Rough figures, taken from calculations and perturbed at random

diamond-cubic Ge (Fd-3m), As on Ge's site next to B on Ge's site / approximate hybrid DFT (HSE06) / pairing energy (isolated defects minus complex) for E_F = E_v + E_g/2 0.36 eV
HfZrO4 (Pc), Al on Hf's site next to Y on Zr's site, an ordered alloy / approximate hybrid DFT (HSE06) / pairing energy (isolated defects minus complex) for E_F = E_v + E_g/2 -0.37 eV
α-Al2O3 (R-3c), Zr on Al's site next to interstitial H / approximate hybrid DFT (HSE06) / pairing energy (isolated defects minus complex) for Zr_Al^{×} + H_i′ ⇌ (Zr_Al–H_i)′ 1.47 eV
wurtzite GaN (P63mc), Sc on Ga's site next to interstitial N / approximate hybrid DFT (HSE06) / charge-state transition level (0/1+) referenced to the VBM 1.38 eV
α-quartz SiO2 (P3221), Ge on Si's site next to a vacancy of Si / approximate hybrid DFT (HSE06) (remark: Ge_Si–v_Si(-2) can rearrange into a lower defect; Ge_Si–v_Si(-2) may not be converged; Ge_Si–v_Si(-4) has rearranged away from the named sites; Ge_Si–v_Si(-4) may not be converged; Ge_Si–v_Si can rearrange into a lower defect) / charge-state transition level (4−/2−) under the CBM 2.9 eV
zinc-blende InP (F-43m), Mg on In's site next to interstitial H / approximate hybrid DFT (HSE06) / pairing energy (isolated defects minus complex) for neutral defects 2.25 eV
ferroelectric orthorhombic hafnium oxide, substitutional Y impurity at the Hf site adjacent to a substitutional F impurity at the O site / approximate hybrid DFT (HSE06) / charge-state transition level (0/1+) referenced to the VBM 0.47 eV
4H-silicon carbide, Si-on-C antisite adjacent to a substitutional O impurity at the C site / approximate hybrid DFT (HSE06) / pairing energy (isolated defects minus complex) for O_C^{×} + Si_C^{×} ⇌ (O_C–Si_C)^{×} 1.5 eV
zinc-blende gallium phosphide, In diffusing interstitially, +1 charge state / approximate DFT (r2SCAN) / energy barrier for three-dimensional migration 1.73 eV
periclase (magnesium oxide), substitutional Ti impurity at the Mg site adjacent to a substitutional Li impurity at the Mg site / approximate hybrid DFT (HSE06) / pairing energy (isolated defects minus complex) for Li_Mg′ + Ti_Mg^{••} ⇌ (Li_Mg–Ti_Mg)^{•} 1.29 eV
YF3 (Pnma), W migration by the interstitial mechanism, orthorhombic, charge +2, unpaired electrons: 2 / approximate hybrid DFT (HSE06) / migration energy along [0 1 0] 2.11 eV
zinc-blende gallium arsenide, vacancy on the As sublattice adjacent to a substitutional Si impurity at the Ga site / approximate hybrid DFT (HSE06) (remark: Si_Ga–v_As can rearrange into a lower defect; v_As can rearrange into a lower defect) / pairing energy (isolated defects minus complex) for Si_Ga^{•} + V_As′ ⇌ (Si_Ga–V_As)^{×} 0.8 eV
w-aluminum nitride, native N interstitial adjacent to a substitutional B impurity at the Al site / approximate hybrid DFT (HSE06) / charge-state transition level (1−/0) referenced to the VBM 2.81 eV
β-Si3N4 (P63/m), vacancy of Si next to interstitial H / approximate hybrid DFT (HSE06) (remark: the host may rearrange around v_Si–H_i(+1); the host may rearrange around v_Si–H_i(0)) / charge-state transition level (0/1+) referenced to the VBM 0.2 eV
2H-tungsten disulfide, vacancy on the W sublattice adjacent to a substitutional Mo impurity at the W site / approximate hybrid DFT (HSE06) / charge-state transition level (2−/1−) referenced to the VBM 1.27 eV
rhombohedral lanthanum aluminate (#167), substitutional Si impurity at the Al site adjacent to a substitutional Ca impurity at the La site / approximate hybrid DFT (HSE06) / pairing energy (isolated defects minus complex) for Ca_La^{×} + Si_Al^{•} ⇌ (Ca_La–Si_Al)^{•} -0.4 eV
bixbyite In2O3 (Ia-3), Zn on In's site / approximate hybrid DFT (HSE06) (remark: the host may rearrange around Zn_In(+1)) / charge-state transition level (0/1+) referenced to the VBM 0.65 eV
HfSiO4 (I41/amd), Al on Si's site / approximate hybrid DFT (HSE06) / charge-state transition level (1−/0) referenced to the VBM 0.54 eV
diamond (carbon), native C interstitial adjacent to substitutional Al / approximate hybrid DFT (HSE06) (remark: the host may rearrange around Al_C–C_i(-3)) / charge-state transition level (3−/2−) referenced to the VBM 4.3 eV
orthorhombic disilicon dinitride oxide, W diffusing interstitially, +2 charge state, unpaired electrons: 2 / approximate hybrid DFT (HSE06) (remark: If the spin changes on the way, to 4 unpaired electrons, the barrier in r2SCAN could be as low as 0.76 eV; If the spin changes on the way, to 4 unpaired electrons, the barrier in HSE06 could be as low as 0.77 eV) / migration energy along [0 0 1] 0.55 eV
hexagonal boron nitride, vacancy on the B sublattice adjacent to a N-on-B antisite / approximate hybrid DFT (HSE06) / charge-state transition level (1−/0) referenced to the VBM 3.64 eV
zircon (ZrSiO4), substitutional Y impurity at the Zr site adjacent to a substitutional Al impurity at the Si site / approximate hybrid DFT (HSE06) (remark: the host may rearrange around Al_Si–Y_Zr(+1)) / charge-state transition level (0/1+) referenced to the VBM -0.24 eV
alpha-quartz germanium dioxide (#152), substitutional P impurity at the Ge site adjacent to a substitutional Hf impurity at the Ge site / approximate hybrid DFT (HSE06) (remark: the host may rearrange around Hf_Ge–P_Ge(-1)) / charge-state transition level (1−/1+) referenced to the VBM 4.81 eV
zincite (zinc oxide), substitutional Sn impurity at the Zn site adjacent to a substitutional Cu impurity at the Zn site / approximate hybrid DFT (HSE06) / pairing energy (isolated defects minus complex) for neutral defects 0.65 eV
InGaZnO4 (IGZO) (#10), vacancy on the Ga sublattice adjacent to a substitutional Hf impurity at the In site, alloy with ordered site occupancy / approximate hybrid DFT (HSE06) (remark: Hf_In–v_Ga can rearrange into a lower defect; the host may rearrange around v_Ga(0); v_Ga can rearrange into a lower defect) / pairing energy (isolated defects minus complex) for E_F = E_v + E_g/2 0.57 eV
zinc-blende ZnS (#216), substitutional Na impurity at the Zn site adjacent to a substitutional Ag impurity at the Zn site / approximate hybrid DFT (HSE06) (remark: the host may rearrange around Ag_Zn–Na_Zn(+1)) / charge-state transition level (0/1+) referenced to the VBM 0.03 eV
β-Ga2O3 (C2/m), vacancy of O next to a vacancy of O / approximate hybrid DFT (HSE06) (remark: v_O–v_O(+4) has rearranged away from the named sites) / charge-state transition level (2+/4+) referenced to the VBM 2.22 eV
cubic boron arsenide, vacancy on the As sublattice adjacent to a substitutional C impurity at the As site / approximate hybrid DFT (HSE06) (remark: C_As–v_As(0) can rearrange into a lower defect; v_As(+1) can rearrange into a lower defect) / pairing energy (isolated defects minus complex) for C_As′ + V_As^{•} ⇌ (C_As–V_As)^{×} 1.02 eV
2H-molybdenum disulfide, vacancy on the S sublattice adjacent to a substitutional P impurity at the S site / approximate hybrid DFT (HSE06) (remark: P_S–v_S(-3) has its parts in two layers) / pairing energy (isolated defects minus complex) for P_S′ + V_S′′ ⇌ (P_S–V_S)′′′ 0.4 eV